Machine-learning estimates, not calculations

When P4/mmm TiAl(001) on C2/m TiO(001) is calculated with surrogate r2SCAN+rVV10, the work of separation is 3 J/m².
We ran surrogate r2SCAN+rVV10 on a film of RbSmSe2(10-14) (R-3m) on GaSb(110) (F-43m) and found that its work of separation is 0.39 J/m².
When R-3m KErTe2(10-11) on I4/mcm KN3(112) is calculated with surrogate r2SCAN+rVV10, the work of separation is 0.29 J/m².
We ran surrogate r2SCAN+rVV10 on Rh(001) on BaO(110) (remark: this method failed a lab check: a work of adhesion's change between two substrates) and found that its work of separation is 1.55 J/m².
When a film of Pa(110) (I4/mmm) on SrMg(100) (Pm-3m) is calculated with surrogate r2SCAN+rVV10, the work of separation is 1.95 J/m².
When Fm-3m Co2FeSi(110) on R-3m LiPb(10-11) is calculated with surrogate r2SCAN+rVV10, the work of separation is 1.87 J/m².
When P-62m TaN(10-10) on P-3m1 Mg3Sb2(0001) is calculated with surrogate r2SCAN+rVV10 (remark: this method failed a lab check: work of separation), the work of separation is 2.54 J/m².
When a film of PbTiO3(100) (P4mm) on Cu3TaSe4(100) (P-43m) is calculated with surrogate r2SCAN+rVV10, the work of separation is 0.96 J/m².
When a film of Ba2CaWO6(101) (I4/m) on BN(0001) (P63/mmc) is calculated with surrogate r2SCAN+rVV10, the work of separation is 0.39 J/m².
We ran surrogate r2SCAN+rVV10 on Fd-3m LaRh2(100) on Fm-3m Cu(110) and found that its work of separation is 2.75 J/m².
When a film of HfN(100) (Fm-3m) on NiB(111) (Cmcm) is calculated with surrogate r2SCAN+rVV10, the work of separation is 2.8 J/m².
We ran surrogate r2SCAN+rVV10 on a film of NdZn(110) (Pm-3m) on RbErO2(10-14) (R-3m) (remark: this method failed a lab check: work of separation) and found that its work of separation is 1.2 J/m².